Estimates for ideal, clean interfaces

ML-estimated r2SCAN+rVV10 gives Nb2B3(010) [Cmcm] on top of MgPd(110) [Pm-3m] a work of separation of 2.93 J/m².

ML-estimated r2SCAN+rVV10 predicts that MoP(10-11) [P-6m2] on top of Au(100) [Fm-3m] has a work of separation of 2.74 J/m².